Estimates for ideal, clean interfaces

Within ML-predicted r²SCAN+rVV10, the CuAu(101)/Ga-terminated Ti₂GaC(0001) (211 MAX structure) interface (remark: this method has passed no lab check, and failed one on pairs that react) is found to have a W_sep of 2.65 J/m².
P-3m1 Ti2O(10-10) on I41md TaP(001) was studied in ML-predicted r²SCAN+rVV10, where its W_sep equals 4.79 J/m².
Within ML-predicted r²SCAN+rVV10, NbTe₄(100) deposited on Ta(110) is found to have a W_sep of 2.18 J/m².
Within ML-predicted r²SCAN+rVV10, tetragonal MoO₂(100) deposited on YCu₅(101̄0) is found to have a W_sep of 2.46 J/m².
R3m CsGeI3(11-20) on I4/mmm Ba2SnO4(001) was studied in ML-predicted r²SCAN+rVV10, where its W_sep equals 0.2 J/m².
Within ML-predicted r²SCAN+rVV10, Be(0001) on Nb2O5(111) (B-type pentoxide structure) (remark: this method failed a lab check: a work of adhesion's change between two substrates) is found to have a W_sep of 1.34 J/m².
AlN(0001)A deposited on NaO(0001) was studied in ML-predicted r²SCAN+rVV10, where its W_sep equals 1.75 J/m².
Ge(110) deposited on tetragonal PbTiO₃(100) was studied in ML-predicted r²SCAN+rVV10, where its W_sep equals 0.83 J/m².